Values estimated by a neural network for known or invented materials.

cubic bismuth arsenate (BiAsO4) (space group P213, no. 198), (110) slab
functional: ML-r2SCAN
E_surf: 0.5 J/m2

trigonal Ra3Sr3Mn8O18 (space group P-3c1, no. 165)
functional: ML-r2SCAN
remark: without LO-TO splitting
maximum zone-center phonon frequency (no LO-TO splitting): 685 cm-1

amorphous Ge30Si16As23Se19S12
functional: ML-r2SCAN+D3
remark: a learned potential made the glass
E_form: -0.1 eV per atom

P63/mmc CaIn2P2(0001) on Pmn21 Te2SO7(110)
functional: ML-r2SCAN+rVV10
remark: this method failed a lab check
separation work: 1.2 J/m2

CsNaMnSiPd (space group R-3m), (0001) surface
functional: ML-RPBE
RPBE adsorption energy of H: 0.1 eV

KLuP2S6 (space group P21), (001) surface
functional: ML-r2SCAN
E_surf: 0.1 J/m2

tetragonal TiZn2Si(111) slab (space group P4/mmm, no. 123)
functional: ML-RPBE
RPBE adsorption energy of H: -0.3 eV

trigonal CaBe2As2 (space group P-3m1, no. 164), calculated at 300 K
functional: ML-r2SCAN
monoisotopic lattice thermal conductivity: 25 W/mK

tetragonal magnesium germanium arsenide (MgGeAs2) (space group I-42d, no. 122), Va(As) center
functional: ML-DD-RSH-CAM
remark: further charges may be stable
(+1/0) CTL above the VBM: 0.5 eV

TiGeO4 (space group F-43m), Nb on Ti's site
functional: ML-HSE06
remark: further charges may be stable
acceptor ionization energy (0/-1): 5.4 eV

amorphous As41Sb19Se40
functional: ML-r2SCAN+D3
remark: a learned potential made the glass
E_form: 0.0 eV per atom

orthorhombic V2RhPd3 (space group Pmm2, no. 25)
functional: ML-PBEsol
G: 91 GPa

orthorhombic SrIn2O4(001)/cubic RuSi(110) junction
functional: ML-r2SCAN+rVV10
remark: this method failed a lab check
separation work: 2.1 J/m2

monoclinic BaCoPbWF11 (space group C2/m, no. 12)
functional: ML-r2SCAN+U
heat of formation: -3.0 eV per atom

rhombohedral InSi8P (space group R3m, no. 160), N(Si) center
functional: an ML model of the study of a defect (r2SCAN, against HSE06's band edges)
remark: further charges may be stable
mid-gap defect formation energy in the most favourable chemical-potential limit: 3.4 eV

monoclinic GeNb2O6 (space group C2/c, no. 15), Al(Ge) center
functional: an ML model of the study of a defect (r2SCAN, against HSE06's band edges)
remark: further charges may be stable
mid-gap defect formation energy in the most favourable chemical-potential limit: 1.0 eV

triclinic NiSn8Pt7O16 (space group P1, no. 1)
functional: ML-r2SCAN+rVV10
predicted band-gap energy: 0.0 eV

Cd4Zn3S7 (space group P321)
functional: ML-PBEsol
heat of formation: -0.7 eV per atom

PrScCl3 (space group C2/m)
functional: ML-r2SCAN+rVV10
directionally averaged lattice thermal conductivity κl at 300 K for a monoisotopic composition (Peierls–Boltzmann equation, r2SCAN): 4 W/mK

MgIn/diamond(110)
functional: ML-r2SCAN with HSE06 band edges
remark: this method failed a lab check
n-type SBH: 4.2 eV

SmYTh6Sn24 (space group Ibca)
functional: ML-r2SCAN
G: 34 GPa

amorphous (Al2O3)0.381(Y2O3)0.206(SiO2)0.413
functional: an ML model of a learned potential
ρ: 3.4 g cm⁻³

Eu/GaSb(110)
functional: ML-r2SCAN
γ_int: -2.9 J/m2

monolayer antimonene on Co(10-10)
functional: ML-r2SCAN+rVV10 with HSE06 band edges
remark: this method failed a lab check
n-type SBH: 0.9 eV